Neural-network predictions for known or invented materials (not calculations)

formula  space group  case  method  remark  result
orthorhombic LaHoS$_{3}$(101)  Ibca, orthorhombic  -  ML-DFT (r2SCAN)  -  surface energy 0.67 J/m2
Si$_{0.66}$Mg$_{0.23}$La$_{0.11}$O$_{x}$ glass  -  -  ML-r²SCAN with HSE06's shift  a learned potential made the glass; this method failed a lab check  estimated Tauc gap 6.68 eV
rhombohedral K$_{3}$Au$_{3}$As$_{2}$  R$\bar{3}$m, rhombohedral  barium substitutional on potassium (BaK)  ML-r²SCAN+rVV10 with HSE06 band edges  further charges may be stable  transition level above valence band (+1/0) 1.42 eV
non-crystalline Fe–Ta–B (77 at.% Fe, 7 at.% Ta and 16 at.% B)  -  -  ML-DFT (r2SCAN)  a learned potential made the glass  formation energy 0.06 eV/atom